# Neural-network predictions for known or invented materials (not simulated directly)

Compound, Space group, System, Theory, Result
In2MoO5, P1, "O migration by the vacancy mechanism, charge: -2, path: the easiest", ML-HSE06 on a learned potential's paths, migration barrier 0.69 eV
Rh(111) in contact with Zr-terminated CaZrO3(010), -, -, ML-r2SCAN+rVV10 with HSE06 band edges, electron barrier 2.71 eV
YGe3N3, C2, -, ML-PBEsol with spin–orbit coupling, phonon-limited resistivity at 300 K 42.9 μΩ cm
KNaZrSe3, C2/c, at 300 K, ML-r2SCAN+rVV10, isotopically pure lattice thermal conductivity 0.93 W/(m K)